Calculated results with some random noise added

With approximate DFT-HSE06, we obtain for Al vacancy in θ-Al2O3 in C2/m an ε(−1/−2) − E<sub>v</sub> of 2.41 eV.